1. monoclinic FeOS (P2/m): ML-r2SCAN+rVV10 estimated band gap 0.0 eV
2. Ra4Nb2O9 (P63/m), O vacancy: ML-r2SCAN with HSE06 band edges (remark: further charges may be stable) transition level above valence band (0/-1) 4.3 eV